Machine-learning estimates, not calculations

{"compound": "YAg(110)/SrTl(110) junction", "method": "estimated r2SCAN+rVV10", "work of separation [J m-2]": 1.53}
{"compound": "Ni3Si(111)/hexagonal Co(0001) junction", "method": "estimated r2SCAN+rVV10", "work of separation [J m-2]": 4.84}
{"compound": "Sn(101)/ScAlN2(010) [wurtzite (10-10)] junction", "method": "estimated r2SCAN+rVV10", "remark": "this method failed a lab check: work of separation", "work of separation [J m-2]": 1.65}
{"compound": "cubic ZrO2(110)/LaOF(100) junction", "method": "estimated r2SCAN+rVV10", "work of separation [J m-2]": 1.39}
{"compound": "NiSi(011)/MgWO4(010) junction", "method": "estimated r2SCAN+rVV10", "remark": "this method failed a lab check: work of separation", "work of separation [J m-2]": 0.93}
{"compound": "PrHg(100)/cubic GeTe(100) junction", "method": "estimated r2SCAN+rVV10", "remark": "this method failed a lab check: work of separation", "work of separation [J m-2]": 2.27}
{"compound": "Fm-3m Rh(100) on P6/mmm ZrB2(11-20)", "method": "estimated r2SCAN+rVV10", "work of separation [J m-2]": 5.31}
{"compound": "Pnma NiGe(001) on R-3m B6O(01-12)", "method": "estimated r2SCAN+rVV10", "remark": "this method failed a lab check: work of separation", "work of separation [J m-2]": 2.56}
{"compound": "ThTe(110)/TlBiS2(10-11) junction", "method": "estimated r2SCAN+rVV10", "remark": "this method failed a lab check: work of separation", "work of separation [J m-2]": 1.31}
{"compound": "V2GaC(0001)/α-W(110) junction", "method": "estimated r2SCAN+rVV10", "work of separation [J m-2]": 6.06}
{"compound": "Fm-3m RbF(100) on Pnma La2TiO5(100)", "method": "estimated r2SCAN+rVV10", "work of separation [J m-2]": 0.82}
{"compound": "HoMg(110)/HfMo2(111) junction", "method": "estimated r2SCAN+rVV10", "work of separation [J m-2]": 3.35}
{"compound": "TiW(111) [bcc (111)]/Co2FeAl(110) junction", "method": "estimated r2SCAN+rVV10", "work of separation [J m-2]": 3.99}
{"compound": "R-3m NiBr2(0001) on P63mc CdSe(10-10)", "method": "estimated r2SCAN+rVV10", "work of separation [J m-2]": 0.21}
{"compound": "P6/mmm YbSi2(10-11) on P63mc MoN(11-20)", "method": "estimated r2SCAN+rVV10", "work of separation [J m-2]": 2.63}
{"compound": "Na(100)/CuAu(110) junction", "method": "estimated r2SCAN+rVV10", "work of separation [J m-2]": 1.43}